Sr2AgO3 (space group R-3m) | ML-r²SCAN | bulk modulus 88 GPa
GdYO2(OH)2 (space group Pm) | ML-r²SCAN | bulk modulus 110 GPa
CdC2O4·H2O (space group C2/m) | ML-r2SCAN+rVV10 | bulk modulus 41 GPa
CaY4ReIr2AlH24 (space group R3m) | ML-r²SCAN | bulk modulus 65 GPa
BaAgZnGa2 (space group Pmmn) | ML-r²SCAN | bulk modulus 52 GPa
Ba7Ca16EuN16 (space group Cmme) | ML-r2SCAN+U | bulk modulus 53 GPa
DyAuO3 (space group Pnma) | ML-r²SCAN | bulk modulus 134 GPa
LuY30C31 (space group R-3) | ML-r²SCAN | bulk modulus 118 GPa
LaGa11As12 (space group P3m1) | ML-r²SCAN | bulk modulus 69 GPa
V3Ge2Cr4 (space group P-3m1) | ML-r²SCAN | bulk modulus 119 GPa
ZrNiCd (space group P-62m) | ML-r²SCAN | bulk modulus 128 GPa
RbSbO(OH)4 (space group P4_2/m) | ML-r²SCAN | bulk modulus 37 GPa
CaGa6Te10 (space group C2) | ML-r2SCAN+rVV10 | bulk modulus 25 GPa
TlNi2Ag3SeS3 (space group P312) | ML-r2SCAN+U | bulk modulus 53 GPa
C15H9NO2 (space group P-1) | ML-r2SCAN+rVV10 | bulk modulus 14 GPa
ordered Ba0.5Sr0.5NiSe2 (space group Cmcm) | ML-r2SCAN+rVV10 | bulk modulus 51 GPa
Sr3Ti7Cu2 (space group R-3m) | ML-r²SCAN | bulk modulus 54 GPa
Zr3TiCo3Pd9S20 (space group Pmmm) | ML-r2SCAN+rVV10 | bulk modulus 102 GPa
Sc4CoGa3 (space group P4/mmm) | ML-r²SCAN | bulk modulus 89 GPa
Y2ScZrP4 (space group P2/m) | ML-r²SCAN | bulk modulus 106 GPa
melilite-type Ba2CoSi2O7 | ML-r2SCAN+U | bulk modulus 92 GPa
Na3LiReNO4 (space group R3) | ML-r²SCAN | bulk modulus 54 GPa
La5AuCu4Al15 (space group I4mm) | ML-r²SCAN | bulk modulus 86 GPa
SrLa2PaRh3 (space group C2/m) | ML-r²SCAN | bulk modulus 56 GPa
Ba4CuFeW2O12 (space group P21) | ML-r2SCAN+U | bulk modulus 120 GPa
Sr3Zn4In8Sn6 (space group P42/mnm) | ML-r²SCAN | bulk modulus 45 GPa
Gd2ZrO5 (space group P2_1/c) | ML-r2SCAN+U+rVV10 | bulk modulus 150 GPa
Be2Mn2Al3Ru5Se16 (space group P2/m) | ML-r²SCAN | bulk modulus 93 GPa
Sr3Sn3HgPb9Se19 (space group Pna2_1) | ML-r2SCAN+rVV10 | bulk modulus 40 GPa
Sc2ZnSn3 (space group I4_1/amd) | ML-r²SCAN | bulk modulus 73 GPa
CaRhSbO6 (space group P-31c) | ML-r²SCAN | bulk modulus 108 GPa
Ca4SnSb2S3 (space group P4/nmm) | ML-r²SCAN | bulk modulus 51 GPa